Rough figures, taken from calculations and perturbed at random

approximate HSE06 run on wurtzite AlN (P63mc), Si on Al's site next to interstitial N finished: E(+1/0) - E_VBM = 1.9 eV
approximate HSE06 run on wurtzite zinc(II) oxide, Na_Zn-S_O associate (remark: Na_Zn–S_O(+5) can rearrange into a lower defect; the host may rearrange around Na_Zn–S_O(+5); Na_Zn–S_O(+5) may not be converged; a level of Na_Zn may be missing; the host may rearrange around S_O(+2)) finished: association energy ((Na_Zn–S_O)^••••• from Na_Zn′ + S_O^•• + 4 h⁺, positive means attraction) = 4.29 eV
approximate HSE06 run on 4H-silicon carbide, Mg_Si-V_Si associate (remark: Mg_Si–v_Si(-3) can rearrange into a lower defect; Mg_Si–v_Si(-4) may not be converged; Mg_Si–v_Si can rearrange into a lower defect) finished: E(-3/-4) - E_VBM = 2.64 eV
approximate HSE06 run on α-aluminium oxide, C_O-Ca_Al associate (remark: the host may rearrange around C_O–Ca_Al(+3); C_O(+4) may not be converged) finished: association energy ((C_O–Ca_Al)^••• from C_O^•••• + Ca_Al′, positive means attraction) = 3.09 eV